Neural-network predictions for materials that may not exist.

Ba5MgAl2Sb6 in P21, (001) surface
functional: ML-r²SCAN+rVV10
ionization energy: 3.32 eV